Machine-learning estimates, not calculations

Within ML-estimated HSE06, interstitial H next to interstitial K in monoclinic HfO2 (P21/c) is found to have a binding energy (positive if they attract) (between neutral defects) of 3.44 eV.

Cr on C's site next to interstitial Li in 3C-SiC (F-43m) was studied in ML-HSE06, where its binding energy (positive if they attract) (Cr_C(+2) + Li_i(+1) → Cr_C–Li_i(+3)) equals -0.48 eV.